Surrogate-model predictions for real and hypothetical materials (not calculations):

ML-DFT-r2SCAN run on Cd₃Cs₂F₈ in C2/m, monoclinic finished: Debye temperature of the mean phonon frequency = 351 K
ML-r²SCAN+U run on Bi₃Co₃Cr₉O₂₈ in P1̄, triclinic finished: Debye temperature of the mean phonon frequency = 749 K
ML-DFT-r2SCAN run on Ag₄₇TlS₂₄ in Pm, monoclinic finished: Debye temperature of the mean phonon frequency = 244 K
ML-DFT-r2SCAN run on Bi₃Y₁₂PO₂₈ in C2/m, monoclinic finished: Debye temperature of the mean phonon frequency = 655 K
ML-DFT-r2SCAN run on NaCaAsO4 in Pnma finished: Debye temperature of the mean phonon frequency = 693 K
ML-r²SCAN+rVV10 run on Mo₃WSe₄S₄ in P3m1, trigonal finished: Debye temperature of the mean phonon frequency = 469 K
ML-DFT-r2SCAN run on BaGa2SiN4 in I-42m finished: Debye temperature of the mean phonon frequency = 780 K
ML-DFT-r2SCAN run on InCuRhNb in F4̄3m, cubic finished: Debye temperature of the mean phonon frequency = 281 K
ML-r²SCAN+U run on Zn₃Cd₃GePb₂O₁₂ in P1̄, triclinic finished: Debye temperature of the mean phonon frequency = 585 K
ML-DFT-r2SCAN run on Sn₃Cd₄Si₃S₁₂Se in P4̄3n, cubic finished: Debye temperature of the mean phonon frequency = 407 K
ML-DFT-r2SCAN run on CaLaO₂Te in I4mm, tetragonal finished: Debye temperature of the mean phonon frequency = 430 K
ML-DFT-r2SCAN run on Cr₃La₂Ac₄O₁₈ in P3̄m1, trigonal finished: Debye temperature of the mean phonon frequency = 648 K
ML-DFT-r2SCAN run on Cr₁₁Tl₃S₁₈ in C2/m, monoclinic finished: Debye temperature of the mean phonon frequency = 440 K
ML-DFT-r2SCAN run on AlZn₂AsO₆ in R3, rhombohedral finished: Debye temperature of the mean phonon frequency = 783 K
ML-DFT-r2SCAN run on AlIrRhHf in Immm, orthorhombic finished: Debye temperature of the mean phonon frequency = 335 K
ML-DFT-r2SCAN run on Ga₂PtSc in Cmcm, orthorhombic finished: Debye temperature of the mean phonon frequency = 297 K